Approximate values from a learned model for known or invented materials.

tetragonal Mo₈Sn₂UV₂W₂ (#99) | ML-r2SCAN meta-GGA | λ × ρ_0 19 ×10⁻¹⁶ Ω m²
monoclinic AlPd₄Sc (#15) | ML-r2SCAN meta-GGA | λ × ρ_0 15 ×10⁻¹⁶ Ω m²
Y2Fe2C (R-3m) | ML-r2SCAN meta-GGA | λ × ρ_0 40 ×10⁻¹⁶ Ω m²
tetragonal Ga₂La₂Mo (#127) | ML-r2SCAN meta-GGA | λ × ρ_0 25 ×10⁻¹⁶ Ω m²
Sr2CoIr2 (Immm) | ML-r2SCAN meta-GGA | λ × ρ_0 20 ×10⁻¹⁶ Ω m²
trigonal BaCa₃Ga₉Sr₂ (#156) | ML-r2SCAN meta-GGA | λ × ρ_0 29 ×10⁻¹⁶ Ω m²
rhombohedral Co₃Si₇Sr (#167) | ML-r2SCAN meta-GGA | λ × ρ_0 35 ×10⁻¹⁶ Ω m²
orthorhombic NiRu₂Sc₂Si (#63) | ML-r2SCAN meta-GGA | λ × ρ_0 18 ×10⁻¹⁶ Ω m²